At the ML-DD-RSH-CAM with spin-orbit coupling level, Gd2Ir2Se5S2 [I-4] shows an estimated E_gap of 1.1 eV.
At the ML-DFT-HSE06 level, a gallium-for-phosphorus substitution in InP [F-43m] (remark: further charges may be stable) shows a (0/-) defect level above the top of the valence band of 0.8 eV.
According to ML-DFT-r2SCAN, Cd3Bi on amorphous SiO2 (remark: a learned potential made the glass; this method failed a lab check) has an effective metal work function of 4.0 eV.
According to ML-DFT-r2SCAN, an In/O-terminated diamond(001) stack has an interfacial energy σ of -2.3 J/m².